Estimated by a model fitted to DFT

Compound	Method	Remark	Work of separation [J/m²]
Re(0001) on a Ti-terminated Ti₅Si₃(101̄1) (Mn5Si3 structure) substrate	ML-r²SCAN+rVV10	this method has passed no lab check, and failed one on pairs that react	4.4